Neural-network predictions.

In<sub>2</sub>Ta<sub>3</sub>ScK<sub>3</sub>Cl<sub>15</sub> (P2<sub>1</sub>/c, no. 14); ML-r2SCAN + SOC; valence spin splitting: 0.00 meV
Na3Cu3Sb2 (R-3m); ML-r2SCAN + SOC; valence spin splitting: 0.00 meV
SrRa<sub>2</sub>PoO<sub>6</sub> (R-3, no. 148); ML-r2SCAN + SOC; valence spin splitting: 0.00 meV
K3LaY2Se6 (C2/m); ML-r2SCAN + SOC; valence spin splitting: 0.00 meV
HgTlAsCl<sub>6</sub> (P312, no. 149); ML-r2SCAN + SOC; valence spin splitting: 1.85 meV
Zr<sub>2</sub>Ca<sub>5</sub>N<sub>6</sub> (C2/c, no. 15); ML-r2SCAN + SOC; valence spin splitting: 0.00 meV
InYF<sub>6</sub> (Fm-3m, no. 225); ML-r2SCAN + SOC; valence spin splitting: 0.00 meV
Al<sub>2</sub>TeS<sub>4</sub> (I4/m, no. 87); ML-r2SCAN + SOC; valence spin splitting: 0.00 meV
Cr<sub>2</sub>RaTl<sub>2</sub>O<sub>8</sub> (R-3m, no. 166); ML-r2SCAN + SOC; valence spin splitting: 0.00 meV
sodium silver zirconium selenide NaAgZrSe3 (P21/m); ML-r2SCAN + SOC; valence spin splitting: 0.00 meV
NaGaGeO4 (Pnma); ML-r2SCAN + SOC; valence spin splitting: 0.00 meV
RhLa<sub>3</sub>O<sub>6</sub> (R-3, no. 148); ML-r2SCAN + SOC; valence spin splitting: 0.00 meV
Na2S3 (C2); ML-r2SCAN + SOC; valence spin splitting: 3.38 meV
Sn<sub>2</sub>TeO<sub>3</sub> (P2<sub>1</sub>/c, no. 14); ML-r2SCAN + SOC; valence spin splitting: 0.00 meV
Zn<sub>3</sub>Rb<sub>2</sub>Te<sub>4</sub> (Ibam, no. 72); ML-r2SCAN + SOC; valence spin splitting: 0.00 meV
Na<sub>3</sub>TlP<sub>2</sub>O<sub>8</sub> (C2/m, no. 12); ML-r2SCAN + SOC; valence spin splitting: 0.00 meV
AmH2Cl (R-3m); ML-r2SCAN + SOC; valence spin splitting: 0.01 meV
N<sub>10</sub>H<sub>6</sub>Pt<sub>2</sub>O<sub>2</sub> (P-1, no. 2); ML-r2SCAN + SOC; valence spin splitting: 0.00 meV
C<sub>16</sub>H<sub>39</sub>NaO<sub>6</sub>Si<sub>3</sub> (R3, no. 146); ML-r2SCAN + SOC; valence spin splitting: 0.17 meV
YHCl<sub>2</sub> (Fdd2, no. 43); ML-r2SCAN + SOC; valence spin splitting: 2.35 meV
SnAgAsF<sub>6</sub> (P3, no. 143); ML-r2SCAN + SOC; valence spin splitting: 5.37 meV
C<sub>8</sub>H<sub>16</sub>Cu<sub>4</sub>I<sub>4</sub>S<sub>4</sub> (P4/n, no. 85); ML-r2SCAN + SOC; valence spin splitting: 0.00 meV
AgCO<sub>2</sub> (Pma2, no. 28); ML-r2SCAN + SOC; valence spin splitting: 0.50 meV
BiSI (Pmmn); ML-r2SCAN + SOC; valence spin splitting: 0.00 meV